ML estimates for possibly hypothetical materials:

- I4/mmm Ca2ZnN2(001) on Pnma YScO3(001), fit 2: ML-r²SCAN+rVV10 with HSE06 band edges band offset VBM(Ca2ZnN2) − VBM(YScO3) 2.6 eV
- rhombohedral TlBiS2(01-12)/cubic Si(100) interface: ML-r²SCAN+rVV10 with HSE06 band edges band offset VBM(TlBiS2) − VBM(Si) 0.0 eV
- hexagonal MoS2(0001)/rhombohedral Bi4Te3(10-14) interface: ML-r²SCAN+rVV10 with HSE06 band edges band offset VBM(MoS2) − VBM(Bi4Te3) -1.1 eV
- tetragonal Ga2Te5(121)/hexagonal WSe2(0001) interface: ML-r²SCAN+rVV10 with HSE06 band edges band offset VBM(Ga2Te5) − VBM(WSe2) -0.5 eV
- P42/mnm MgF2(110) on Fm-3m BaTe(100): ML-r²SCAN+rVV10 with HSE06 band edges band offset VBM(MgF2) − VBM(BaTe) -6.0 eV
- orthorhombic Ca2Si(001)/tetragonal TeO2(110) interface, coincidence cell 2: ML-r²SCAN+rVV10 with HSE06 band edges band offset VBM(Ca2Si) − VBM(TeO2) 2.6 eV
- orthorhombic Ge2ON2(110)/tetragonal Sr3SiO5(110) interface: ML-r²SCAN+rVV10 with HSE06 band edges band offset VBM(Ge2ON2) − VBM(Sr3SiO5) -1.4 eV
- cubic CaSe(100)/tetragonal Ba2CaWO6(112) interface: ML-r²SCAN+rVV10 with HSE06 band edges band offset VBM(CaSe) − VBM(Ba2CaWO6) 2.3 eV
- orthorhombic PbO(100)/hexagonal ZnO(10-10) interface: ML-r²SCAN+rVV10 with HSE06 band edges band offset VBM(PbO) − VBM(ZnO) 0.7 eV
- cubic MgS(100)/tetragonal Sr2TiO4(001) interface: ML-r²SCAN+rVV10 with HSE06 band edges band offset VBM(MgS) − VBM(Sr2TiO4) 1.4 eV
- cubic CaSe(100)/cubic CdS(111)A interface, coincidence cell 2: ML-r²SCAN+rVV10 with HSE06 band edges band offset VBM(CaSe) − VBM(CdS) 0.3 eV
- P4/nmm SmSF(001) on P21 HfZrO4(001) [ferroelectric hafnia (100)]: ML-r²SCAN+rVV10 with HSE06 band edges (remark: 4f levels left out) band offset VBM(SmSF) − VBM(HfZrO4) 1.7 eV